# Machine-learning estimates for known or invented materials

With ML-r2SCAN, we obtain for Ti5In2Ge [I4/mcm] an ω_p,min of 1.6 eV.

With ML-r2SCAN, we obtain for MoMnGaN [P-6m2] an ω_p,min of 1.8 eV.

Calculations on Sc₃Ru₂Rh [P4/mmm] with ML-r2SCAN yield an ω_p,min of 5.8 eV.

Calculations on La₂Zn₄AuGa₃ [Pmm2] with ML-r2SCAN yield an ω_p,min of 3.8 eV.

With ML-r2SCAN, we obtain for Ba₂PtRh₂ [Immm] an ω_p,min of 1.2 eV.

With ML-r2SCAN, we obtain for BaNi₂B₂C [I4/mmm] an ω_p,min of 2.3 eV.

Calculations on LaIrZn₄ [P6/mmm] with ML-r2SCAN yield an ω_p,min of 3.1 eV.

Calculations on La2SnSi [Amm2] with ML-r2SCAN yield an ω_p,min of 1.9 eV.

Calculations on HoFePd₂ [P2₁/m] with ML-r2SCAN yield an ω_p,min of 2.7 eV.

Calculations on La₂Rh₃Zn₅ [P-4m2] with ML-r2SCAN yield an ω_p,min of 2.8 eV.

Calculations on ScAu₆Al₆ [Immm] with ML-r2SCAN yield an ω_p,min of 3.7 eV.

Calculations on Fe2Ni6Pd [C2/m] with ML-r2SCAN yield an ω_p,min of 5.4 eV.

Calculations on ErAuGe [Imm2] with ML-r2SCAN yield an ω_p,min of 1.7 eV.

With ML-r2SCAN, we obtain for La5MgO8 [I-4] an ω_p,min of 0.8 eV.

Calculations on Sr₂AlCu₁₆HgAu₃ [R3m] with ML-r2SCAN yield an ω_p,min of 3.9 eV.

Calculations on Mn₃V₈Cu₂₁Ni₃₂ [P6/mmm] with ML-r2SCAN yield an ω_p,min of 1.9 eV.

Calculations on Y₂Zn₃CuAg₃Sn [Pca2₁] with ML-r2SCAN yield an ω_p,min of 3.1 eV.

With ML-r2SCAN, we obtain for NbCo5Ga4 [P4/mmm] an ω_p,min of 2.2 eV.

With ML-r2SCAN, we obtain for Al₄Fe₄Si₃Ni₄Ge [P1] an ω_p,min of 1.7 eV.

Calculations on Sc₂InZn₅ [Amm2] with ML-r2SCAN yield an ω_p,min of 4.0 eV.

With ML-r2SCAN, we obtain for V2PtZn [Pm] an ω_p,min of 2.4 eV.

With ML-r2SCAN, we obtain for Ag₅PtSb₃ [C2/c] an ω_p,min of 2.9 eV.

With ML-r2SCAN, we obtain for Be3Sb2P4 [P-3m1] an ω_p,min of 1.3 eV.

With ML-r2SCAN, we obtain for SrMnN₃ [Cmcm] an ω_p,min of 1.0 eV.

Calculations on Ca₃Zn₂Bi₄ [C2/m] with ML-r2SCAN+rVV10 yield an ω_p,min of 1.3 eV.

With ML-r2SCAN, we obtain for Nb₄Ti₃Au [Pmmm] an ω_p,min of 3.3 eV.

With ML-r2SCAN, we obtain for Sr14Ca7In6Pd6 [C2/m] an ω_p,min of 1.4 eV.

Calculations on Ba3La14Y7Al5S10 [C2] with ML-r2SCAN yield an ω_p,min of 1.1 eV.

Calculations on TaPd₁₂Cu₃ [P4/mmm] with ML-r2SCAN yield an ω_p,min of 3.1 eV.

With ML-r2SCAN, we obtain for Sr₂Pt₂Sn [P4/mbm] an ω_p,min of 3.4 eV.

With ML-r2SCAN, we obtain for Sc2HfAg3 [P-3m1] an ω_p,min of 3.4 eV.

With ML-r2SCAN, we obtain for Mg₁₅CoCu₇ [P3m1] an ω_p,min of 3.7 eV.